Surrogate-model predictions

Calculations on P6<sub>3</sub>/mmc Zn(10-10)/Pm-3n V<sub>3</sub>Ge(100) with ML-predicted r²SCAN+rVV10 yield a separation work of 2.93 J m⁻².

With ML-predicted r²SCAN+rVV10, we obtain for P4/mbm Hf3Si2(100) on Pm-3m BaNbO3(100) a separation work of 2.36 J m⁻².

With ML-predicted r²SCAN+rVV10, we obtain for I4/mmm In(001) on Cmc21 Rb2Se3(110) (remark: this method failed a lab check: work of separation) a separation work of 0.44 J m⁻².

Calculations on P6<sub>3</sub>/m Nb<sub>3</sub>S<sub>4</sub>(10-10)/Pm-3m CsAu(110) with ML-predicted r²SCAN+rVV10 (remark: this method failed a lab check: work of separation) yield a separation work of 1.32 J m⁻².

Calculations on Cmcm YSi(001)/Pnma PtSi(101) with ML-predicted r²SCAN+rVV10 yield a separation work of 2.37 J m⁻².

With ML-predicted r²SCAN+rVV10, we obtain for the Ca(111)/Sc<sub>2</sub>Si<sub>2</sub>O<sub>7</sub>(110) interface (remark: this method failed a lab check: a work of adhesion's change between two substrates) an ideal work of separation (W<sub>sep</sub>) of 1.13 J m⁻².

With ML-predicted r²SCAN+rVV10, we obtain for P6/mmm TiB<sub>2</sub>(0001)/Pbcn Mo<sub>2</sub>C(101) a separation work of 5.2 J m⁻².

Calculations on P2<sub>1</sub>/c Co<sub>2</sub>Al<sub>9</sub>(001)/F-43m CuI(110) with ML-predicted r²SCAN+rVV10 (remark: this method failed a lab check: work of separation) yield a separation work of 1 J m⁻².

Calculations on R-3 ZnPtF6(01-12) on P42/mnm MgTa2O6(101) with ML-predicted r²SCAN+rVV10 yield a separation work of 0.74 J m⁻².

With ML-predicted r²SCAN+rVV10, we obtain for R-3m RbTbS2(10-14) on I41/amd CaCrO4(101) a separation work of 0.62 J m⁻².

Calculations on I4/mmm MoSi<sub>2</sub>(101)/F-43m GaSb(110) with ML-predicted r²SCAN+rVV10 (remark: this method failed a lab check: work of separation) yield a separation work of 1.49 J m⁻².

With ML-predicted r²SCAN+rVV10, we obtain for the Pd(001)/NiSi(210) interface (remark: this method has passed no lab check, and failed one on pairs that react) an ideal work of separation (W<sub>sep</sub>) of 4 J m⁻².

Calculations on Pmc21 ScAlN2(100) [wurtzite (11-20)] on I-42m NiSi3P4(101) with ML-predicted r²SCAN+rVV10 yield a separation work of 1.63 J m⁻².

With ML-predicted r²SCAN+rVV10, we obtain for P6<sub>3</sub>/m Nb<sub>3</sub>Se<sub>4</sub>(10-10)/R-3c AlF<sub>3</sub>(11-20) (remark: this method failed a lab check: work of separation) a separation work of 0.76 J m⁻².

Calculations on P4/nmm PrSF(001)/Pnnm RuAs<sub>2</sub>(101) with ML-predicted r²SCAN+rVV10 yield a separation work of 0.92 J m⁻².

Calculations on C2/m TaTe<sub>2</sub>(20-1)/F-43m ErNiSb(110) with ML-predicted r²SCAN+rVV10 (remark: this method failed a lab check: work of separation) yield a separation work of 1.03 J m⁻².